Approximate values from a learned model:

[ML-r2SCAN+U] RaPbSi2O6 in R-3m: lattice vibrational free energy at 100 K = 73 meV/atom